| compound | method | electron barrier [eV] |
|---|---|---|
| Zr(0001)/YTaO4(−111) stack | ML-r2SCAN+rVV10 with HSE06 band edges | 1.25 |
| V(110)/YTaO4(010) stack | ML-r2SCAN+rVV10 with HSE06 band edges | 1.23 |
| Zn(0001)/YF3(001) stack | ML-r2SCAN+rVV10 with HSE06 band edges | 4.16 |
| Os(0001) on NaF(001) (rock salt structure) | ML-r2SCAN+rVV10 with HSE06 band edges | 4.84 |
| Tl(0001)/AlF3(01−12) stack | ML-r2SCAN+rVV10 with HSE06 band edges | 1.30 |
| K(110) on TiO2(101) (anatase structure) | ML-r2SCAN+rVV10 with HSE06 band edges | -0.04 |
| Cd(0001)/YVO4(100) stack | ML-r2SCAN+rVV10 with HSE06 band edges | 0.25 |
| In(101)/KCl(001) stack | ML-r2SCAN+rVV10 with HSE06 band edges | 2.68 |
| Pb(001)/LaInO3(100) stack | ML-r2SCAN+rVV10 with HSE06 band edges | 1.26 |
| Pd(001)/HfSiO4(100) stack | ML-r2SCAN+rVV10 with HSE06 band edges | 3.23 |
| Ta(110)/SrSnO3(001) stack | ML-r2SCAN+rVV10 with HSE06 band edges | -0.20 |
| Rh(001)/diamond-type C(110) stack | ML-r2SCAN+rVV10 with HSE06 band edges | 4.10 |